| Formula | Symmetry | Method | Result |
|---|---|---|---|
| La<sub>2</sub>CoBiAs<sub>3</sub>Ir<sub>2</sub> | P4/nmm | ML-r2SCAN | maximum plasma frequency 3.6 eV |
| ScPt<sub>3</sub>(100)/BaZrN<sub>2</sub>(001) | - | ML-r²SCAN+rVV10 | interfacial dipole 3.7 eV |